Estimated by a model fitted to DFT

[ML-predicted r²SCAN+rVV10] tetragonal NbP(001)/cubic PdCu3(100) interface: ideal work of separation (W_sep) = 4 J/m^2
[ML-predicted r²SCAN+rVV10] cubic CoAl(100)/cubic Ge(111) interface (remark: this method failed a lab check: work of separation): ideal work of separation (W_sep) = 4 J/m^2
[ML-predicted r²SCAN+rVV10] tetragonal Ca4P2O(001)/rhombohedral KLaS2(10-14) interface: ideal work of separation (W_sep) = 1.2 J/m^2
[ML-predicted r²SCAN+rVV10] hexagonal SrPd5(10-10)/tetragonal Zr3Ge(100) interface: ideal work of separation (W_sep) = 4.5 J/m^2
[ML-predicted r²SCAN+rVV10] tetragonal Hf2Si(211)/orthorhombic Nb2C(100) interface: ideal work of separation (W_sep) = 3.7 J/m^2
[ML-predicted r²SCAN+rVV10] Pm-3m ZrRh3(100) on Pm-3m Sr3SnO(100): ideal work of separation (W_sep) = 2.4 J/m^2
[ML-predicted r²SCAN+rVV10] hexagonal Mg(0001)/tetragonal YSi2(001) interface: ideal work of separation (W_sep) = 1.8 J/m^2
[ML-predicted r²SCAN+rVV10] hexagonal CaIn2P2(0001)/cubic ZnSe(111)B interface: ideal work of separation (W_sep) = 1.1 J/m^2
[ML-predicted r²SCAN+rVV10] tetragonal Zr5Te4(110)/orthorhombic GeSe(100) interface (remark: this method failed a lab check: work of separation): ideal work of separation (W_sep) = 0.6 J/m^2
[ML-predicted r²SCAN+rVV10] Sb(0001) on Mo2N(100) (anti-anatase type) (remark: this method has passed no lab check, and failed one on pairs that react): separation work = 1.5 J/m^2
[ML-predicted r²SCAN+rVV10] cubic BaF2(110)/cubic Rb3AuO(110) interface: ideal work of separation (W_sep) = 0.6 J/m^2
[ML-predicted r²SCAN+rVV10] orthorhombic PdGe(111)/hexagonal NbGe2(10-10) interface: ideal work of separation (W_sep) = 2.6 J/m^2